ML estimates for known or invented materials (not first-principles results).

Calculations on melt-quenched amorphous Si0.55Y0.38Ta0.07O1.71N0.09 with an ML model of a learned potential yield a mass density ρ_m of 3.91 g/cc. Calculations on amorphous Si71Mg18Y11 oxide with an ML model of a learned potential yield a mass density ρ_m of 2.65 g/cc.